Estimates, from a fitted model

Columns: ML-estimated bulk modulus K [GPa]; ML-estimated volume per atom [Å³]; ML-estimated coefficient of linear thermal expansion [10⁻⁶/K]
TlHI₂F₁₂ 13.1, 15.91, 34.5
LaHBr₂ 29.9, 25.7, 22.0
BaTa₂Fe₂IrO₁₁ 138, 12.98, 4.6
Ti₂CSe 172, 13.44, 10.5
Zn₀.₆₈Cu₀.₃₂Fe₂O₄ 174, 10.63, 8.7
Ga₄Ho₂O₉ 179, 11.44, 7.8
Pr₁.₆Ca₀.₄N₃ 110, 15.50, 11.6
Cs2ZrSe3 19.2, 37.0, 24.8